Estimated by a model fitted to DFT

Q: What does estimated r2SCAN+rVV10 give for Ag(100) [Fm-3m] on top of MgGeAs$_{2}$(100) [I-42d] (remark: this method failed a lab check: work of separation)?
A: The work of separation is 1.13 J/m2.